Machine-learning estimates, not calculations

2H-MoS2 (P63/mmc), one Se atom in place of a host S atom paired with one P atom in place of a host Mo atom at nearest-neighbour distance by surrogate HSE06 → binding energy (positive if they attract) (between neutral defects) 0.01 eV
wurtzite AlN, Fe at a site normally held by Al with Ni at an interstitial site as its nearest neighbour by surrogate HSE06 → binding energy at E_F = the conduction band's bottom 0.65 eV
In0.5Ga0.5As, with In and Ga in alternate (001) planes (the real alloy is mostly random), single C atom replacing In with one B atom in place of a host In atom as its nearest neighbour by surrogate HSE06 → binding energy (positive if they attract) (B_In(0) + C_In(+1) → B_In–C_In(+1)) -0.07 eV
h-BN (P63/mmc), nearest-neighbour configuration of the Fe_B substitutional defect and an empty N lattice site by estimated HSE06 → energy released by the reaction Fe_B(-1) + v_N(+1) → Fe_B–v_N(0) 4.51 eV
zinc-blende GaAs, carbon replacing an arsenic atom next to interstitial fluorine by ML-HSE06 → binding energy (positive if they attract) (C_As(-1) + F_i(+1) → C_As–F_i(0)) 0.81 eV
4H-SiC, one P atom in place of a host Si atom in the first coordination shell of the Ga_C substitutional defect by ML-estimated HSE06 → association energy for Ga_C(+1) + P_Si(+1) → Ga_C–P_Si(+2) 0.34 eV
bulk 2H-WS2, nearest-neighbour configuration of a single Mo atom replacing W and substitutional Cu on the W site by ML-HSE06 → binding energy at E_F = mid-gap 0 eV
monoclinic HfO2 (P21/c), P at a site normally held by O immediately neighbouring Li at an interstitial site by ML-predicted HSE06 → complex binding energy with E_F at the host's own trapped hole's level -1.01 eV